Estimates for ideal, clean interfaces

estimated r2SCAN+rVV10 run on cubic TaN(100) deposited on ZrB₂(0001) finished: work of separation = 4.48 J m-2
estimated r2SCAN+rVV10 run on I4/mmm Mn2Au(001) on Pmmn CuTe(001) finished: work of separation = 1.4 J m-2
estimated r2SCAN+rVV10 run on RuAl(110)–Li₂SiO₃(100) interface (remark: this method failed a lab check: a work of adhesion's change between two substrates) finished: work of separation = 0.67 J m-2
estimated r2SCAN+rVV10 run on Li(100) deposited on Ni₃C(101̄4) finished: work of separation = 3.07 J m-2
estimated r2SCAN+rVV10 run on Ti(0001) deposited on SrCl₂(111) (remark: this method failed a lab check: work of separation) finished: work of separation = 0.63 J m-2
estimated r2SCAN+rVV10 run on hexagonal Co(101̄1) deposited on SiSe₂(110) (remark: this method failed a lab check: work of separation) finished: work of separation = 0.82 J m-2
estimated r2SCAN+rVV10 run on TaS₂(0001) deposited on hexagonal C(0001) finished: work of separation = 0.39 J m-2
estimated r2SCAN+rVV10 run on WB(001) deposited on Li(100) finished: work of separation = 2.18 J m-2
estimated r2SCAN+rVV10 run on Sc(0001)–CaCO₃(101̄4) interface (remark: this method failed a lab check: a work of adhesion's change between two substrates) finished: work of separation = 1.1 J m-2
estimated r2SCAN+rVV10 run on R3m NiS(11-20) on Fm-3m ScS(100) finished: work of separation = 1.59 J m-2
estimated r2SCAN+rVV10 run on Pnma BaI2(001) on I41/amd TbAsO4(110) finished: work of separation = 0.49 J m-2
estimated r2SCAN+rVV10 run on V(110) on MgF2(100) (rutile structure) (remark: this method failed a lab check: a work of adhesion's change between two substrates) finished: work of separation = 0.81 J m-2
estimated r2SCAN+rVV10 run on Pb(111) deposited on CuSe₂(001) finished: work of separation = 1.02 J m-2
estimated r2SCAN+rVV10 run on Fd-3m LiZn(110) on I-42d CuAlTe2(103) (remark: this method failed a lab check: work of separation) finished: work of separation = 1.28 J m-2
estimated r2SCAN+rVV10 run on Nb₃Pt(110) deposited on In₂O₃(110) (remark: this method failed a lab check: work of separation) finished: work of separation = 3.72 J m-2
estimated r2SCAN+rVV10 run on Ir(111)–4H-type SiC(112̄0) interface (remark: this method failed its lab check) finished: work of separation = 4.11 J m-2